Estimates, from a fitted model

Columns: ML-estimated volume per atom [Å³]; ML-estimated melting temperature [kelvins]; ML-estimated thermal conductivity [W/(m K)]; ML-estimated hardness H [HV]; ML-estimated polycrystalline shear modulus [GPa]
O₅PZn: 14.07 836 2.63 445 21
Co21Ge6W2: 11.64 1422 8.9 689 74
Co3C10SeO10: 17.10 753 4.17 379 11
BaNiO₉P₂Zn: 12.50 1356 2.29 681 41
CsN₁₀: 16.38 411 1.57 112 6.6
Sr2As: 32.4 1629 1.49 205 24
O₆OsPSr₂: 12.45 1637 2.91 1030 46
Ba₃Cl₂₀N₁₆O₁₈: 20.1 352 1.25 78 5.6
FeH10C4N2Br2: 11.26 484 2.09 148 7.7
SrMgAs2O7: 13.19 1428 2.29 521 41
Ge₂Na₆O₇: 13.83 1290 3.26 322 27
Sr7As4H2S2O22: 14.05 1358 1.30 390 32
AlCa₂Pd₃: 19.00 1419 44.2 471 35
AgCl₂K: 25.4 735 0.89 15.5 9
B₈Ni₃Os₅: 9.40 1862 23.2 1627 140
Au₀.₀₈Ti₂.₉₂Ge (I4̄2m, no. 121): 16.43 1758 6.7 988 66
Sb₀.₁Bi₀.₉SCl: 25.6 780 0.79 87 14
C₂CaS₆Zn: 20.4 867 1.45 214 15
HfN₀.₀₄B₁.₉₆O₅: 8.95 1668 8.0 1647 120
MnF₁.₉₈Cl₀.₀₂: 13.21 1269 4.39 232 30
LiMo₂N₇Sr₄: 16.32 1615 2.94 632 39
La7C2NCl12: 25.3 1260 1.19 244 20
Br₇V₂: 28.4 589 0.98 111 7.0
Ga₁.₂₁Sb₀.₇₉Te₀.₁₅: 27.1 873 4.52 371 30